ML estimates for materials that may not exist.

ML-r2SCAN meta-GGA predicts that SrSO4 [Cmcm] has a mean κ_lat at 300 K with no phonon–isotope scattering (r2SCAN phonon BTE) of 3.11 W/(m K).
ML-r2SCAN meta-GGA predicts that SrGa2As2O7 [R32] (at 300 K) has an isotopically pure lattice thermal conductivity of 2.53 W/(m K).
ML-r2SCAN meta-GGA predicts that Al2ZrY2P6O23 [#14] has a mean κ_lat at 300 K with no phonon–isotope scattering (r2SCAN phonon BTE) of 2.74 W/(m K).
ML-r2SCAN+rVV10 predicts that SnAgSrNaS4 [#2] has a mean κ_lat at 300 K with no phonon–isotope scattering (r2SCAN phonon BTE) of 0.63 W/(m K).